Estimates for ideal, clean interfaces

1. Gd3BiO3(100)/Na2S(111) interface: ML-r2SCAN+rVV10 interfacial work of separation 0.5 J/m2
2. Cmcm LaRh(001) on R-3m Sb(0001): ML-r2SCAN+rVV10 interfacial work of separation 1.7 J/m2
3. P63/mmc PtSn(10-10) on P21/c SrBiO3(011): ML-r2SCAN+rVV10 (remark: this method failed a lab check: work of separation) interfacial work of separation 1.4 J/m2
4. Cmcm Y3Ge4(001) on P4/mmm NbIr(100): ML-r2SCAN+rVV10 interfacial work of separation 3.8 J/m2
5. ScGe(111)/Zr5Si3(10-10) interface: ML-r2SCAN+rVV10 interfacial work of separation 3 J/m2
6. rock salt-structured ScN(001)/Ca(111) interface: ML-r2SCAN+rVV10 (remark: this method failed its lab check) interfacial work of separation 1 J/m2
7. cubic ZrO2(111)/K2S3(110) interface: ML-r2SCAN+rVV10 interfacial work of separation 0.5 J/m2
8. MoP2(010)/cubic GeTe(110) interface: ML-r2SCAN+rVV10 (remark: this method failed a lab check: work of separation) interfacial work of separation 0.6 J/m2
9. Cmmm Ta5B6(010) on P42/nmc ZrO2(001): ML-r2SCAN+rVV10 (remark: this method failed a lab check: work of separation) interfacial work of separation 1.7 J/m2
10. Hf5Si3(0001)/ZrTe(10-11) interface: ML-r2SCAN+rVV10 interfacial work of separation 2.5 J/m2
11. ThRh3(111)/ScAl3C3(0001) interface: ML-r2SCAN+rVV10 (remark: this method failed a lab check: work of separation) interfacial work of separation 2.1 J/m2
12. NbTe4(100)/TiN(100) interface: ML-r2SCAN+rVV10 interfacial work of separation 0.9 J/m2
13. CaSb2O6(11-20)/BeSiN2(010) interface: ML-r2SCAN+rVV10 interfacial work of separation 3.2 J/m2
14. KTbS2(10-14)/RuGa2(010) interface: ML-r2SCAN+rVV10 interfacial work of separation 1.1 J/m2
15. Ta2C(0001)/NbIr3(100) interface: ML-r2SCAN+rVV10 interfacial work of separation 7 J/m2
16. Ru2Si(010)/Rb2S(110) interface: ML-r2SCAN+rVV10 (remark: this method failed a lab check: work of separation) interfacial work of separation 1.2 J/m2
17. Fm-3m ThO2(111) on I4/mmm Sr4P2O(001): ML-r2SCAN+rVV10 interfacial work of separation 0.7 J/m2
18. I4/mmm ZrH2(112) on Ia-3 Mg3P2(110): ML-r2SCAN+rVV10 (remark: this method failed a lab check: work of separation) interfacial work of separation 1.5 J/m2
19. ZnGa2Se4(001)/CaS(100) interface: ML-r2SCAN+rVV10 interfacial work of separation 0.8 J/m2
20. BaS3(100)/cubic SrZrO3(100) interface: ML-r2SCAN+rVV10 interfacial work of separation 0.8 J/m2
21. ThGe(100)/Ru4Si3(001) interface: ML-r2SCAN+rVV10 interfacial work of separation 2.8 J/m2
22. NiAl(110)/LiB3O5(100) interface: ML-r2SCAN+rVV10 (remark: this method failed a lab check: work of separation) interfacial work of separation 0.9 J/m2
23. C2221 Y3TaO7(110) on Fm-3m Na2O(111): ML-r2SCAN+rVV10 interfacial work of separation 1.2 J/m2
24. MgB2(10-11)/Pd(111) interface: ML-r2SCAN+rVV10 interfacial work of separation 3.8 J/m2